| compound | symmetry | system | theory | remark | result |
|---|---|---|---|---|---|
| HfTaNbAgO8 | I41/a | - | ML-r2SCAN | without LO-TO splitting | maximum zone-center phonon frequency (no LO-TO splitting) 849 cm^-1 |
| Pb3(AlO3)2 | P-1 | - | ML-r2SCAN | - | estimated VBM–CBM gap 2.8 eV |
| RbEu2Br5 | I4/mcm | - | ML-r2SCAN+rVV10 | - | rigidity modulus 14 GPa |
| Fd-3m YNi2(110) on F-43m ZnS(110) | - | - | ML-r2SCAN+rVV10 | this method failed a lab check | work of separation 2.1 J m-2 |
| niobium diselenide(10-11) slab | P-3m1 | - | ML-rev-vdW-DF2 | - | vacuum work function 5.1 eV |
| SiGe–a-Lu0.7B0.3O0.6N0.6 interface | - | - | ML-r2SCAN with hybrid band edges | a learned potential made the glass; this method failed a lab check | conduction band offset (barrier for electrons) 1.7 eV |
| Y2MoO6(001) slab | P212121 | from the bulk band edges | ML-HSE06 | - | ionization potential 8.5 eV |
| monolayer MoSSe (Se side down) supported on vanadium(110) | - | - | ML-r2SCAN+rVV10 with HSE06 band edges | this method failed a lab check | ΦBn 1.0 eV |
| Ca4MgGa2Si3O14 | P21 | - | ML-r2SCAN | - | static dielectric constant ε0 11 |
| HfTa3Si4Te24Ir4(0001) slab | P312 | - | ML-r2SCAN+rVV10 | - | vacuum work function 5.4 eV |
| cubic calcium sulfide (100)/rhombohedral RbHoO2(0001) | - | - | ML-r2SCAN+rVV10 with HSE06 band edges | 4f levels left out | VBO (CaS − RbHoO2) -2.7 eV |
| amorphous Si65Ta29Ni6 oxynitride with 55% N | - | - | ML-r2SCAN | a learned potential made the glass | static relative permittivity 11 |
| bismuth indate(010) slab | Pcca | - | ML-r2SCAN | - | ionization potential 5.0 eV |
| ordered CaHf0.5Ti0.5Al2O6 | Pccm | - | ML-G0W0 with spin-orbit coupling | - | estimated VBM–CBM gap 6.1 eV |
| Zr2Ni on InAs(001) | - | - | ML-r2SCAN | - | areal energy density of the interface -0.6 J m-2 |
| Ca2Ni4AgGe3 | C2/m | - | ML-r2SCAN | - | bulk elastic modulus 101 GPa |